Estimated by a model fitted to DFT

Calculations on Gaᵢ diffusion in diamond-cubic elemental silicon (Fd3̄m) (+3 charge state) with surrogate DFT-r2SCAN yield a migration barrier of 0.98 eV.

With ML-DFT-HSE06, we obtain for a Ta–Co defect pair (Ta(Mo)–Coᵢ) in 2H-moly disulfide (P6₃/mmc) an E_bind for EF = Ev + Eg/2 (positive = bound) of 0.51 eV.

Calculations on N on O's site next to Sn on Hf's site in HfO2 (Pca21) with surrogate DFT-HSE06 yield an E_bind for N(O) (q = +2) + Sn(Hf) (q = 0) -> (N(O)–Sn(Hf)) (q = +2) (positive = bound) of 0.46 eV.

Calculations on a Sn–Sn defect pair (Sn(Zr)–Sn(Zr)) in monoclinic zirconium(IV) oxide with ML-DFT-HSE06 (remark: shallow levels aren't counted) yield an E_CBM - E(2-/4-) of 0.68 eV.

Calculations on a B–Ge defect pair (B(Si)–Ge(Si)) in 3C-carborundum with estimated DFT-HSE06 (remark: shallow levels aren't counted) yield an acceptor ionization energy (0/-) of 0.4 eV.

With surrogate DFT-HSE06, we obtain for a Lu–vacancy defect pair (Lu(Zn)–V(Zn)) in zincite (zinc monoxide) (remark: shallow levels aren't counted) an acceptor ionization energy (0/-) of 0.75 eV.

With ML-estimated DFT-r2SCAN, we obtain for Scᵢ diffusion in rutile tin(IV) oxide (P4₂/mnm) (+3 charge state) a migration barrier of 0.62 eV.

Calculations on Nbᵢ diffusion in zinc-blende indium monophosphide (F4̄3m) (neutral) with surrogate DFT-HSE06 yield a migration barrier of 1.25 eV.

With estimated DFT-HSE06, we obtain for a H–Li defect pair (Hᵢ–Liᵢ) in wurtzite beryllium monoxide (P6₃mc) (remark: shallow levels aren't counted) an E(0/2-) - E_VBM of 9.01 eV.

Calculations on a Nb–S defect pair (Nb(Si)–S(N)) in β-trisilicon tetranitride with ML-predicted DFT-HSE06 (remark: shallow levels aren't counted) yield an E(2-/3-) - E_VBM of 5.77 eV.

With ML-estimated DFT-HSE06, we obtain for a Se–Ta defect pair (Se(As)–Ta(Ga)) in zinc-blende gallium monoarsenide an E_bind for neutral pair from neutral constituents (positive = bound) of 0.33 eV.

With surrogate DFT-HSE06, we obtain for interstitial Li next to interstitial N in wurtzite AlN (P63mc) (remark: shallow levels aren't counted) an E(+/0) - E_VBM of 1.88 eV.

Calculations on S on F's site next to Te on F's site in CaF2 (Fm-3m) with surrogate DFT-HSE06 (remark: shallow levels aren't counted) yield an E(3+/2+) - E_VBM of 2.06 eV.

Calculations on an As–Si defect pair (As(Te)–Si(Cd)) in zinc-blende cadmium(II) telluride (F4̄3m) with ML-predicted DFT-HSE06 yield an E_bind for As(Te) (q = -1) + Si(Cd) (q = +2) -> (As(Te)–Si(Cd)) (q = +1) (positive = bound) of 0.96 eV.

With ML-predicted DFT-r2SCAN, we obtain for Pᵢ diffusion in wurtzite gallium mononitride (P6₃mc) (+1 charge state) a migration barrier of 1.18 eV.

With surrogate DFT-HSE06, we obtain for a Re–Sb defect pair (Re(Ga)–Sb(Ga)) in beta-gallium sesquioxide (C2/m) an E_bind for neutral pair from neutral constituents (positive = bound) of 0.23 eV.

Calculations on a Fe–Hf defect pair (Fe(Al)–Hf(Al)) in α-aluminum(III) oxide (R3̄c) with surrogate DFT-HSE06 yield an E_bind for Fe(Al) (q = -1) + Hf(Al) (q = 0) -> (Fe(Al)–Hf(Al)) (q = -1) (positive = bound) of 1.17 eV.

Calculations on In on Ge's site next to a vacancy of Ge in zinc-blende SiGe (F-43m) (an ordered alloy) with estimated DFT-HSE06 (remark: shallow levels aren't counted) yield an E_CBM - E(2-/3-) of 0.03 eV.

With estimated DFT-HSE06, we obtain for an Al–vacancy defect pair (Al(Cu)–V(Cu)) in cubic red copper oxide (Pn3̄m) an E_bind for Al(Cu) (q = +2) + V(Cu) (q = -1) -> (Al(Cu)–V(Cu)) (q = +1) (positive = bound) of 1.6 eV.

With ML-DFT-HSE06, we obtain for S on O's site next to Sc on Si's site in α-quartz SiO2 (P3221) an E_bind for S(O) (q = +2) + Sc(Si) (q = +1) -> (S(O)–Sc(Si)) (q = +3) (positive = bound) of 4.83 eV.

With surrogate DFT-HSE06, we obtain for a Nb–Fe defect pair (Nb(Ti)–Feᵢ) in rutile titanium(IV) oxide (remark: shallow levels aren't counted) an E_CBM - E(4+/3+) of 2.37 eV.

Calculations on a Mn–Be defect pair (Mn(Zr)–Beᵢ) in monoclinic hafnium zirconate (Pc) (ordered arrangement of the alloy atoms) with ML-predicted DFT-HSE06 yield an E_bind for Fermi level at the host's own trapped hole's level (positive = bound) of -0.24 eV.

Calculations on a C–W defect pair (C(N)–W(B)) in hexagonal boron nitride with ML-estimated DFT-HSE06 yield an E_bind for C(N) (q = 0) + W(B) (q = +2) -> (C(N)–W(B)) (q = +2) (positive = bound) of 2.78 eV.

Calculations on a Mg–vacancy defect pair (Mg(Sc)–V(O)) in C-type scandium sesquioxide with ML-estimated DFT-HSE06 yield an E_bind for Mg(Sc) (q = -1) + V(O) (q = 0) -> (Mg(Sc)–V(O)) (q = -1) (positive = bound) of 0.01 eV.

Calculations on a Be–K defect pair (Be(Mg)–Kᵢ) in B1 magnesium monoxide with ML-predicted DFT-HSE06 (remark: shallow levels aren't counted) yield an E(2+/+) - E_VBM of 0.18 eV.

With ML-DFT-HSE06, we obtain for a Si–Li defect pair (Si(Ti)–Liᵢ) in antiferrodistortive strontium titanium trioxide an E_bind for n-type limit, EF = Ec (positive = bound) of 0.08 eV.

Calculations on a Ca–vacancy defect pair (Ca(Ga)–V(Zn)) in monoclinic indium gallium zinc oxide (P2/m) (ordered arrangement of the alloy atoms) with surrogate DFT-HSE06 yield an E_bind for neutral pair from neutral constituents (positive = bound) of 1.85 eV.

Calculations on a Zn–Be defect pair (Zn(La)–Beᵢ) in hexagonal lanthanum sesquioxide (P3̄m1) with ML-DFT-HSE06 (remark: shallow levels aren't counted) yield an E(3+/2+) - E_VBM of 0.48 eV.

With ML-estimated DFT-r2SCAN, we obtain for vacancy-assisted diffusion of substitutional Si on As sites in zinc-blende aluminium arsenide (F4̄3m) (neutral) a migration barrier of 2.55 eV.

Calculations on a Si–Mn defect pair (Si(C)–Mnᵢ) in cubic diamond (carbon) with ML-DFT-HSE06 (remark: shallow levels aren't counted) yield an E(+/0) - E_VBM of 3.91 eV.

Calculations on a Sr–vacancy defect pair (Sr(Zn)–V(Zn)) in cubic zinc monoselenide with ML-DFT-HSE06 yield an E_bind for Sr(Zn) (q = 0) + V(Zn) (q = 0) -> (Sr(Zn)–V(Zn)) (q = 0) (positive = bound) of 0.64 eV.

With surrogate DFT-HSE06, we obtain for a Cl–Sr defect pair (Cl(O)–Sr(Al)) in rhombohedral perovskite lanthanum aluminium oxide an E_bind for Cl(O) (q = +1) + Sr(Al) (q = 0) -> (Cl(O)–Sr(Al)) (q = +1) (positive = bound) of 0.49 eV.